{"formula": "BaPb3Cl8", "sg": "Pm-3m", "xc": "ML-HSE06 hybrid DFT", "estimated min. direct gap [eV]": 4.63}